Estimates for ideal, clean interfaces

formula & functional & remark & work of separation [J/m²] \\
\hline
Y$_5$Ge$_3$(10-10)/SrMg$_2$Sb$_2$(0001) junction & ML-predicted r2SCAN+rVV10 & this method failed a lab check: work of separation & 1.6 \\
W$_2$C(101) (ζ-Fe2N type) covered by Cu(001) & ML-predicted r2SCAN+rVV10 & this method has passed no lab check, and failed one on pairs that react & 3.43 \\
LaRh$_2$(110)/GaSb(110) junction & ML-predicted r2SCAN+rVV10 & this method failed a lab check: work of separation & 2.28 \\
MgF$_2$(100) (rutile type) covered by Ba(110) & ML-predicted r2SCAN+rVV10 & this method failed a lab check: a work of adhesion's change between two substrates & 0.43 \\
TaB$_2$(10-12)/wurtzite CuI(11-20) junction & ML-predicted r2SCAN+rVV10 & this method failed a lab check: work of separation & 1.57 \\
hexagonal Co(0001)/Na$_2$O(110) junction & ML-predicted r2SCAN+rVV10 & this method failed a lab check: work of separation & 1.2 \\
P213 RhSi(110) on Pnnm InS(010) & ML-predicted r2SCAN+rVV10 & this method failed a lab check: work of separation & 1.25 \\
RhF$_3$(0001)/PtF$_4$(100) junction & ML-predicted r2SCAN+rVV10 & - & 0.84 \\